Predictions of a model fitted to DFT for known or invented materials.

We ran ML-r²SCAN+rVV10 on the rubidium mercury palladium chloride Rb2Hg2PdCl8 (C2/m, no. 12) and found that its conduction-band effective mass is 2.8 m_0. When Bi2 Se4 Sr9 Te8 (Cmc21, no. 36) is calculated with ML-r²SCAN+rVV10, the conduction-band effective mass is 0.39 m_0. When the calcium dysprosium copper oxide CaDy2CuO5 (Pnma, no. 62) is calculated with ML-DFT-r2SCAN, the conduction-band effective mass is 11.3 m_0. When the cesium silver niobium selenide Cs2AgNbSe4 (Fddd, no. 70) is calculated with ML-DFT-r2SCAN, the conduction-band effective mass is 2.9 m_0. When CaCdO2 (P-1) is calculated with ML-DFT-r2SCAN, the conduction-band effective mass is 0.33 m_0. When the cesium potassium beryllium bromide Cs8KBeBr11 (Pmc21, no. 26) is calculated with ML-r²SCAN+rVV10, the conduction-band effective mass is 0.41 m_0. We ran ML-DFT-r2SCAN on Ca4GeO6 (R-3c) and found that its conduction-band effective mass is 0.50 m_0. When C2H9Br2N5 (P21/c) is calculated with ML-r²SCAN+rVV10, the conduction-band effective mass is 3.6 m_0. We ran ML-r²SCAN+U on Bi2 Ca2 Cr1 Fe2 O12 W1 (P21/c, no. 14) and found that its conduction-band effective mass is 2.09 m_0. We ran ML-r²SCAN+rVV10 on As1 Fr1 K2 S4 (I-42m, no. 121) and found that its conduction-band effective mass is 0.81 m_0. We ran ML-r²SCAN+rVV10 on Ge4 Mg1 Te5 (I4, no. 79) and found that its conduction-band effective mass is 0.194 m_0. When Ag2 Ba1 Ge1 Te4 (Ama2, no. 40) is calculated with ML-r²SCAN+rVV10, the conduction-band effective mass is 0.39 m_0. We ran ML-DFT-r2SCAN on NaLi2CuF6 (R3) and found that its conduction-band effective mass is 30 m_0. We ran ML-DFT-r2SCAN on CuH26C16N8O6 (P4mm, no. 99) and found that its conduction-band effective mass is 34 m_0. We ran ML-DFT-r2SCAN on the strontium tin boride SrSnB12 (Fm-3m, no. 225) and found that its conduction-band effective mass is 0.274 m_0. When B14 H15 N1 Se7 (P21, no. 4) is calculated with ML-r²SCAN+rVV10, the conduction-band effective mass is 3.6 m_0. We ran ML-DFT-r2SCAN on Ac6 Cl3 Eu3 Li4 O14 (Cm, no. 8) and found that its conduction-band effective mass is 17.7 m_0. We ran ML-HSE06 with spin-orbit coupling where it matters, over all directions on SrZnOSe (P63mc) and found that its conduction-band effective mass is 0.226 m_0. We ran ML-r²SCAN+rVV10 on C2H18F6N8O2Si (P-1, no. 2) and found that its conduction-band effective mass is 0.90 m_0. We ran ML-DFT-r2SCAN on Al2 Au2 S3 Se1 (C2, no. 5) and found that its conduction-band effective mass is 0.39 m_0. When the strontium cadmium rhodium fluoride SrCd3Rh4F16 (C2, no. 5) is calculated with ML-r²SCAN+U, the conduction-band effective mass is 2.24 m_0. When the barium silver gallium sulfide BaAg3GaS4 (P3221, no. 154) is calculated with ML-DFT-r2SCAN, the conduction-band effective mass is 0.261 m_0. We ran ML-DFT-r2SCAN on the calcium indium ruthenium oxide Ca2InRuO6 (P3m1, no. 156) and found that its conduction-band effective mass is 4.0 m_0. We ran ML-r²SCAN+rVV10 on As2 Cd1 N2 Th2 Zn1 (Pccm, no. 49) and found that its conduction-band effective mass is 0.49 m_0.